Estimated by a model fitted to DFT

Q: What does ML-estimated r²SCAN give for vacancy-assisted diffusion of substitutional Lu on Si sites in 3C-SiC (charge state +1)?
A: The migration barrier is 6.2 eV.

Task: estimate the ML-predicted HSE result for Y on Hf's site next to interstitial Co in HfO2 [Pca21].
Answer: binding energy (positive if they attract) (between neutral defects) 4.17 eV

Q: What does ML-estimated HSE give for Mn on Ga's site next to P on N's site in wurtzite GaN [P63mc]?
A: The binding energy (positive if they attract) (Mn_Ga(-1) + P_N(0) → Mn_Ga–P_N(-1)) is 0.12 eV.

Task: estimate the ML-HSE result for the (H_i + C_Al) complex in AlAs (remark: shallow levels aren't counted).
Answer: transition level above valence band (+2/0) 0.37 eV

Task: estimate the surrogate HSE result for the (N_B + Li_B) complex in BN [F-43m].
Answer: binding energy (positive if they attract) (Li_B(-1) + N_B(+2) → Li_B–N_B(+1)) 2.92 eV

Q: What does surrogate HSE give for the (K_i + V_Si) complex in alpha-quartz SiO2 (remark: shallow levels aren't counted)?
A: The transition level above valence band (+1/0) is 2.05 eV.

Q: What does ML-estimated HSE give for the (Te_O + Ta_Ga) complex in InGaZnO4 [P2/m] (ordered alloy phase)?
A: The binding energy (positive if they attract) (between neutral defects) is 0.06 eV.

Q: What does surrogate HSE give for Li on Al's site next to a vacancy of Al in rhombohedral LaAlO3 [R-3c] (remark: shallow levels aren't counted)?
A: The transition level below conduction band (0/-1) is 4.26 eV.

Task: estimate the estimated HSE result for the (Zn_Hf + Al_Si) complex in zircon-type HfSiO4.
Answer: binding energy (positive if they attract) (Fermi level at the conduction band's bottom) -0.6 eV

Q: What does ML-r²SCAN give for Pd migration by the interstitial mechanism in BAs [F-43m] (zinc-blende, charge +1)?
A: The migration barrier is 0.96 eV.

Q: What does surrogate HSE give for Cr_i migration in garnet Y3Al5O12 (charge state 0)?
A: The migration barrier is 0.63 eV.

Task: estimate the estimated HSE result for the (Co_i + N_O) complex in ZnO.
Answer: binding energy (positive if they attract) (N_O(0) + Co_i(+2) → N_O–Co_i(+2)) 1.35 eV

Q: What does ML-estimated HSE give for vacancy-assisted diffusion of substitutional S on C sites in diamond-cubic C (charge state -2)?
A: The migration barrier is 7.61 eV.

Task: estimate the ML-HSE result for the (V_O + S_O) complex in c-In2O3.
Answer: binding energy (positive if they attract) (S_O(0) + v_O(+2) → S_O–v_O(+2)) 0.54 eV

Task: estimate the ML-estimated HSE result for Al on Si's site next to Ta on Zr's site in ZrSiO4 [I41/amd].
Answer: binding energy (positive if they attract) (Al_Si(-1) + Ta_Zr(0) → Al_Si–Ta_Zr(-1)) 0.15 eV

Q: What does ML-predicted HSE give for the (Zr_i + Al_Zr) complex in m-ZrO2?
A: The binding energy (positive if they attract) (between neutral defects) is 4.84 eV.